Estimated by a model fitted to DFT

formula  method  interface separation energy [J/m2]
V3Ge(111) [Pm-3n]/In(101) [I4/mmm] interface  surrogate r2SCAN+rVV10  2.75
Ni2Si(100) [Pnma]/Pd(110) [Fm-3m] interface  surrogate r2SCAN+rVV10  4.25